# Values estimated by a neural network for possibly hypothetical materials

Formula  Symmetry  Case  Method  Result
La4TlKO4S3  Cmmm  -  ML-r2SCAN  shear modulus μ 26.1 GPa
CaNa2O2  Immm  (101) surface  ML-r2SCAN  E_surf 0.55 J/m²